Surrogate-model predictions

* Th(111) [Fm3̄m] deposited on TaB₂(0001) [P6/mmm]: ML-r2SCAN+rVV10 work per unit area to separate the interface into two free surfaces 4.1 J m-2
* Nb₃Sn(110) [Pm3̄n] deposited on CeO₂(110) [Fm3̄m]: ML-r2SCAN+rVV10 (remark: this method failed a lab check: work of separation) work per unit area to separate the interface into two free surfaces 3.1 J m-2
* ZrB₁₂(100) [Fm3̄m] deposited on Nb₃Ge(100) [Pm3̄n]: ML-r2SCAN+rVV10 work per unit area to separate the interface into two free surfaces 5.5 J m-2
* Ta₂Ni(110) [I4/mcm] deposited on MgO₂H₂(0001) [P3̄m1]: ML-r2SCAN+rVV10 (remark: this method failed a lab check: work of separation) work per unit area to separate the interface into two free surfaces 1 J m-2